Surrogate-model predictions

{"formula": "monoclinic HfO2", "sg": "P21/c", "case": "V_Hf-Cu_i complex", "xc": "ML-predicted HSE06", "energy gain upon v_Hf(-3) + Cu_i(+2) → v_Hf–Cu_i(-1) [eV]": 4.41}
{"formula": "alpha-Al2O3", "case": "Cl occupying one O site directly beside substitutional Ta on the Al site", "xc": "ML-HSE06", "fixed-charge binding energy (q = +3) [eV]": -0.81}
{"formula": "silicon", "case": "Au_Si-Li_Si complex", "xc": "estimated HSE06", "charge-conserving binding energy for Au_Si(-1) + Li_Si(-1) → Au_Si–Li_Si(-2) [eV]": 1.67}